- RuN4Ni5 [P4/mmm]: ML-DFT-r2SCAN bulk over shear modulus 2.60